ML-r2SCAN with HSE06 band edges gives Au<sub>2</sub>Ga in contact with β-Ga<sub>2</sub>O<sub>3</sub>(100) (remark: this method failed a lab check) a Schottky barrier to the conduction band of 0.51 eV.

ML-r2SCAN with HSE06 band edges predicts that RhGe in contact with Si(111), with F segregated at the interface (remark: this method failed a lab check) has a Schottky barrier to the conduction band of 0.59 eV.

ML-r2SCAN with HSE06 band edges gives VRh in contact with CdSe(10-10) (remark: this method failed a lab check) a Schottky barrier to the conduction band of -0.09 eV.

ML-r2SCAN with HSE06 band edges predicts that W2B on ZnS(110) (remark: this method failed a lab check) has a Schottky barrier to the conduction band of 1.17 eV.

ML-r2SCAN with HSE06 band edges gives YTe on H-terminated diamond(111) (remark: this method failed a lab check) a Schottky barrier to the conduction band of 4.40 eV.

ML-r2SCAN with HSE06 band edges predicts that Zr<sub>2</sub>Pd in contact with CdSe(10-10) (remark: this method failed a lab check) has a Schottky barrier to the conduction band of -0.29 eV.

ML-r2SCAN with HSE06 band edges predicts that V2Ga5 on InGaAs2(110) (remark: this method failed a lab check) has a Schottky barrier to the conduction band of -0.04 eV.

ML-r2SCAN with HSE06 band edges predicts that ScSn2 on AlGaN2(0001) (remark: this method failed a lab check) has a Schottky barrier to the conduction band of 1.77 eV.